BaCaGe (Pnma) by ML-r²SCAN => phonon free energy at 50 K 19.2 meV per atom
C15H11BrO3S (P-1) by ML-r²SCAN => phonon free energy at 50 K 195.5 meV per atom
Hf1 O4 S5 Y2 Zn4 (P-4m2, no. 115) by ML-r²SCAN => phonon free energy at 50 K 47.6 meV per atom
Ca1 O5 Zr2 (Pbam, no. 55) by ML-r²SCAN => phonon free energy at 50 K 63.6 meV per atom
Bi1 La3 O6 (C2/m, no. 12) by ML-r²SCAN => phonon free energy at 50 K 45.1 meV per atom
Ag2 F6 Ge1 (P2_1/c, no. 14) by ML-r2SCAN+U => phonon free energy at 50 K 47.1 meV per atom
Mg2 N1 Nb1 O5 Ti1 (Pbca, no. 61) by ML-r²SCAN => phonon free energy at 50 K 73.7 meV per atom
MnS5F (P1) by ML-r2SCAN+rVV10 => phonon free energy at 50 K 44.6 meV per atom